ML estimates.

SrCd2O3 (Pnma), (010) surface by ML-r2SCAN -> ionization potential 4.67 eV
FrKMnCl$_{4}$(10$\bar{1}$) (P2$_{1}$/m, monoclinic) by ML-r2SCAN+U+rVV10 -> ionization potential 5.77 eV
AgCuPt$_{2}$O$_{6}$(111) (C2/m, monoclinic) by ML-r2SCAN -> ionization potential 6.01 eV
Cs$_{2}$S(100) (Pnma, orthorhombic) by ML-r2SCAN+rVV10 -> ionization potential 2.32 eV
La$_{5}$CuTi$_{3}$O$_{15}$(02$\bar{2}$1) (P3c1, trigonal) by ML-r2SCAN+U+rVV10 -> ionization potential 6.05 eV
RbTl$_{2}$LaOS$_{2}$(001) (P2$_{1}$/m, monoclinic) by ML-r2SCAN+rVV10 -> ionization potential 4.43 eV
Cs3Mg2H7 (P21/m), (001) surface by ML-r2SCAN -> ionization potential 3.55 eV
Mo$_{3}$Te$_{4}$Se$_{2}$(0001) (P$\bar{6}$m2, hexagonal) by ML-r2SCAN+rVV10 -> ionization potential 4.99 eV
SrMgTe2 (Pnma), (103) surface by ML-r2SCAN -> ionization potential 4.93 eV
SiO$_{2}$(101) (I4$_{1}$/amd, tetragonal) by ML-r2SCAN -> ionization potential 8.77 eV
Cu$_{3}$Ni$_{3}$H$_{4}$O$_{9}$(110) (C2, monoclinic) by ML-r2SCAN+U -> ionization potential 5.37 eV
NaZnAl$_{2}$N$_{3}$(40$\bar{1}$) (C2/m, monoclinic) by ML-r2SCAN -> ionization potential 3.74 eV